intermetallic ThNi5 (space group P6/mmm, no. 191) was studied in ML-r²SCAN, where its unscreened plasma frequency equals 3.82 eV. intermetallic Mn3Al (space group Fm-3m, no. 225) was studied in ML-r²SCAN, where its unscreened plasma frequency equals 4.48 eV. Ni2Te4IrSe2 (space group Pm, no. 6) was studied in ML-r²SCAN+rVV10, where its unscreened plasma frequency equals 2.90 eV. Within ML-r²SCAN, La2Sn4PtCu (space group P4/mbm) is found to have an unscreened plasma frequency of 3.53 eV. Ca7Al3S2 (space group Cmmm) was studied in ML-r²SCAN, where its unscreened plasma frequency equals 2.36 eV. intermetallic TaCrRh6 (space group P4/mmm, no. 123) was studied in ML-r²SCAN, where its unscreened plasma frequency equals 4.91 eV. Within ML-r²SCAN, the scandium tantalum germanide ScTaGe4 (space group Amm2, no. 38) is found to have an unscreened plasma frequency of 3.34 eV. Within ML-r²SCAN, intermetallic Ni2MnZr (space group P6_3/mmc, no. 194) is found to have an unscreened plasma frequency of 3.03 eV. Within ML-r²SCAN, Ta2Si3As (space group Im-3m, no. 229) is found to have an unscreened plasma frequency of 4.46 eV. Within ML-r²SCAN, ScY2Fe3 (space group P4/mmm) is found to have an unscreened plasma frequency of 3.79 eV. intermetallic BaPd4Ga6 (space group P-6m2, no. 187) was studied in ML-r²SCAN, where its unscreened plasma frequency equals 5.02 eV. intermetallic Mg2PdAu8 (space group Immm, no. 71) was studied in ML-r²SCAN, where its unscreened plasma frequency equals 5.99 eV.